Neural-network predictions for materials that may not exist (not first-principles results):

According to ML-r²SCAN, Sc4Co2ZnGa (space group R-3m, #166) has a Drude plasma frequency of 3.27 eV. At the ML-HSE06 with spin–orbit coupling level, the Al0.1875Ga0.8125As/In0.1875Al0.8125As0.4375P0.5625 heterojunction, coherently strained to (001)-oriented AlP0.875Sb0.125 (remark: this method failed a lab check) shows a ΔE_v (first layer relative to the second layer) of 0.63 eV. At the ML-r²SCAN with hybrid band edges level, the amorphous Nb0.8La0.2O2.3/GaN insulator-semiconductor interface (remark: a learned potential made the glass; this method failed a lab check) shows a conduction-edge offset (barrier for electrons) of 1.04 eV. According to an ML model of a dielectric-dependent hybrid with spin–orbit coupling, the β-Ga2O3/β-Al1.25In0.5Ga0.25O3 heterojunction, coherently strained to (001)-oriented β-Al0.25Ga1.75O3 (remark: this method failed a lab check) has a ΔE_c (second layer relative to the first layer) of 0.42 eV. According to ML-r²SCAN+rVV10, Ta-ended TaB2(0001) with a TiN(001) overlayer (remark: this method failed a lab check) has an ideal work of separation of 3.08 J m⁻². At the ML-r²SCAN level, Y2Ir2Ge (space group C2/c, #15) shows a bulk resistivity at room temperature of 107 uOhm cm. According to ML-HSE06 with spin–orbit coupling, the Al0.4375Ga0.5625As0.5Sb0.5/InAs0.4375P0.5625 heterojunction, coherently strained to (001)-oriented In0.375Al0.625As (remark: this method failed a lab check) has a ΔE_v (first layer relative to the second layer) of 0.37 eV. According to ML-r²SCAN+rVV10, amorphous In58Ga22Zn10Ta10 oxide (remark: a learned potential made the glass) has a mass density ρ_m of 6.68 g/cm3. According to ML-r²SCAN with HSE06's shift, amorphous Si30S47Se23 (remark: a learned potential made the glass; this method failed a lab check) has an estimated Tauc-plot optical bandgap of 2.95 eV. According to ML-r²SCAN+rVV10, a (2-1-13)-oriented surface of CsAg3Te2 (space group R3, #146) (from the bulk band edges) has an ionization potential of 4.40 eV. At the ML-r²SCAN level, amorphous Al2O3 with a Nb3Si overlayer, interfacial oxygen 4.5 nm⁻² (remark: a learned potential made the glass) shows an unrelaxed work of adhesion of 2.45 J m⁻². According to ML-r²SCAN, a (20-21)-oriented surface of LaTe6Ge4 (space group P-6m2, #187) has a γ_surf of 0.22 J m⁻². According to ML-r²SCAN+rVV10 with HSE06 band edges, SiO2(10-10) [P3221] on CuGaS2(110) [I-42d] has a ΔE_v (film relative to the substrate) of -3.22 eV. At the ML-r²SCAN+rVV10 with HSE06 band edges level, CaZrO3(010) [Pnma] on ZnSiAs2(101) [I-42d] shows a ΔE_v (film relative to the substrate) of -2.67 eV. According to ML-r²SCAN, RbTl7Te7SO28 (space group C2/m, #12) has an electron band mass of 0.72 m_0. At the ML-r²SCAN level, a (10-1)-oriented surface of Sc7Fe3CoAu2 (space group C2/m, #12) shows a γ_surf of 1.38 J m⁻².